amorphous Mg57Al43 oxide by an ML model of a learned potential -> mass density ρ_m 2.90 g cm⁻³
amorphous Si68Mg27Ta5 oxide by an ML model of a learned potential -> mass density ρ_m 2.69 g cm⁻³
amorphous Si59Al26Ta15 oxynitride with 15% N by an ML model of a learned potential -> mass density ρ_m 3.34 g cm⁻³
glassy Si₀.₅₃Ti₀.₄₇O₁.₂₉N₀.₄₈ by an ML model of a learned potential -> mass density ρ_m 3.26 g cm⁻³
glassy Se₅₂As₃₀Si₁₃Sb₅ by an ML model of a learned potential -> mass density ρ_m 3.91 g cm⁻³
amorphous Si76Ga20Sc4 oxide by an ML model of a learned potential -> mass density ρ_m 2.49 g cm⁻³
amorphous Si58La42 oxide by an ML model of a learned potential -> mass density ρ_m 4.16 g cm⁻³
glassy Se₇₂Te₁₁Ga₁₀Sb₇ by an ML model of a learned potential -> mass density ρ_m 4.71 g cm⁻³